ML estimates for known or invented materials (not simulated directly).

Task: estimate the ML-r2SCAN meta-GGA result for B2SeS2 [I41md, #109] (absolute temperature 300 K).
Answer: coherences' conductivity κC as a percentage of total lattice thermal conductivity 1.2

Q: What does ML-r2SCAN+rVV10 give for In3Se4S [P1] (at 300 K)?
A: The coherences' conductivity κC as a percentage of total lattice thermal conductivity is 5.3.

Q: What does ML-r2SCAN+rVV10 give for FrInS3 [P21/c, #14] (absolute temperature 300 K)?
A: The coherences' conductivity κC as a percentage of total lattice thermal conductivity is 25.5.

Q: What does ML-r2SCAN meta-GGA give for Cr2PrInO6 [P21/c] (at 300 K)?
A: The coherences' conductivity κC as a percentage of total lattice thermal conductivity is 6.8.

Task: estimate the ML-r2SCAN meta-GGA result for Mg8ZnN6 [P63/mcm, #193] (absolute temperature 300 K).
Answer: coherences' conductivity κC as a percentage of total lattice thermal conductivity 10.9

Q: What does ML-r2SCAN meta-GGA give for SbNa2AlS4 [P3121] (at 300 K)?
A: The coherences' conductivity κC as a percentage of total lattice thermal conductivity is 30.8.

Q: What does ML-r2SCAN+U give for ErMnO3 [Pnma, #62] (absolute temperature 300 K)?
A: The coherences' conductivity κC as a percentage of total lattice thermal conductivity is 7.9.

Q: What does ML-r2SCAN meta-GGA give for AgPSO6 [P312] (at 300 K)?
A: The coherences' conductivity κC as a percentage of total lattice thermal conductivity is 5.3.

Task: estimate the ML-r2SCAN meta-GGA result for La9TbGd3Sc3O24 [Pbcn] (at 300 K).
Answer: coherences' conductivity κC as a percentage of total lattice thermal conductivity 25.1

Q: What does ML-r2SCAN+U give for CaMnFe9S2O20 [Cmmm, #65] (absolute temperature 300 K)?
A: The coherences' conductivity κC as a percentage of total lattice thermal conductivity is 23.3.

Task: estimate the ML-r2SCAN+rVV10 result for CsLaS2 [P21/c, #14] (absolute temperature 300 K).
Answer: coherences' conductivity κC as a percentage of total lattice thermal conductivity 10.9

Q: What does ML-r2SCAN+rVV10 give for ScSb3Te6 [Cm, #8] (absolute temperature 300 K)?
A: The coherences' conductivity κC as a percentage of total lattice thermal conductivity is 10.6.

Task: estimate the ML-r2SCAN meta-GGA result for Rb2LiTlSn2Hg3S6 [C2/m, #12] (absolute temperature 300 K).
Answer: coherences' conductivity κC as a percentage of total lattice thermal conductivity 33.2

Task: estimate the ML-r2SCAN+rVV10 result for Cd3Hg3Te4Se2 [P21/m, #11] (absolute temperature 300 K).
Answer: coherences' conductivity κC as a percentage of total lattice thermal conductivity 32.4

Task: estimate the ML-r2SCAN meta-GGA result for EuBi2O4I [P4/mmm] (at 300 K).
Answer: coherences' conductivity κC as a percentage of total lattice thermal conductivity 2.9

Task: estimate the ML-r2SCAN meta-GGA result for ZnIr2S4 [Fd-3m, #227] (absolute temperature 300 K).
Answer: coherences' conductivity κC as a percentage of total lattice thermal conductivity 0.9

Q: What does ML-r2SCAN+rVV10 give for Be4TeSe3 [R3m, #160] (absolute temperature 300 K)?
A: The coherences' conductivity κC as a percentage of total lattice thermal conductivity is 0.4.

Task: estimate the ML-r2SCAN meta-GGA result for ScMoN3 [P21/m, #11] (absolute temperature 300 K).
Answer: coherences' conductivity κC as a percentage of total lattice thermal conductivity 1.8

Task: estimate the ML-r2SCAN+rVV10 result for Cs2RbGePSe7 [I212121, #24] (absolute temperature 300 K).
Answer: coherences' conductivity κC as a percentage of total lattice thermal conductivity 33.1

Q: What does ML-r2SCAN meta-GGA give for LiScWS4 [Imma, #74] (absolute temperature 300 K)?
A: The coherences' conductivity κC as a percentage of total lattice thermal conductivity is 3.2.

Task: estimate the ML-r2SCAN meta-GGA result for SrAgScTe3 [P21/m, #11] (absolute temperature 300 K).
Answer: coherences' conductivity κC as a percentage of total lattice thermal conductivity 13.3

Task: estimate the ML-r2SCAN meta-GGA result for MgZrCo2Sb2 [I-42d] (at 300 K).
Answer: coherences' conductivity κC as a percentage of total lattice thermal conductivity 1.7

Task: estimate the ML-r2SCAN meta-GGA result for CaCoH5 [Pna21, #33] (absolute temperature 300 K).
Answer: coherences' conductivity κC as a percentage of total lattice thermal conductivity 7.5

Task: estimate the ML-r2SCAN meta-GGA result for LiTlSiTe4 [Pnma] (at 300 K).
Answer: coherences' conductivity κC as a percentage of total lattice thermal conductivity 26.7